Approximate values: calculated results with some random noise added.

System: diffusion of Cd-site Zn via Cd vacancies in CdTe (-2 charge state); functional: approximate HSE06; ΔEm for 3D migration: 1.60 eV.
Based on approximate HSE06, the migration barrier within the (0 0 1) plane for Feᵢ diffusion in GaN (+2 charge state, unpaired electrons: 4) is estimated at about 1.2 eV.
The approximate HSE06 ΔEm for 3D migration for diffusion of O-site N via O vacancies in bixbyite O₃Sc₂ (+1 charge state) is about 1.94 eV.
With exchange and correlation described by approximate HSE06, the migration barrier within the (0 0 1) plane for Beᵢ diffusion in ordered zinc-blende As₂GaIn (+2 charge state) is about 0.81 eV.
The predicted migration energy (Em) parallel to [0 1 0] for diffusion of Al-site Ca via Al vacancies in θ-Al₂O₃ (-4 charge state) (remark: r2SCAN's barrier changed by +0.33 eV from the smaller supercell to the larger, so it may not be converged in the cell's size), using approximate r2SCAN, is 3.24 eV.
Note that the approximate HSE06 migration energy (Em) parallel to [0 1 0] for Sr migration by the vacancy mechanism in ZrO2 (P21/c, monoclinic, on Zr's site, paired with a vacancy of Zr, charge -6) (remark: The guest and the vacancy have formal charges of one sign, so they may repel, and be kept together only by the definition) is about 2.82 eV.
The approximate HSE06 result for the ΔEm for 3D migration of Oᵢ diffusion in TeZn (neutral) is about 0.40 eV.
The approximate r2SCAN data give the ΔEm for 3D migration for Ca migration by the vacancy mechanism in Sc2O3 (Ia-3, bixbyite, on Sc's site, paired with a vacancy of Sc, charge -4) (remark: The guest and the vacancy have formal charges of one sign, so they may repel, and be kept together only by the definition) as 1.98 eV.
Applied to Brᵢ diffusion in rhombohedral LiO₃Ta (+1 charge state), approximate HSE06 gives the migration energy (Em) parallel to [1 2 -1] as about 1.68 eV.
As for Se migration by the vacancy mechanism in GaAs (F-43m, zinc-blende, on As's site, paired with a vacancy of As, charge +2) (remark: The guest and the vacancy have formal charges of one sign, so they may repel, and be kept together only by the definition), the ΔEm for 3D migration with approximate HSE06 comes out at about 2.16 eV.
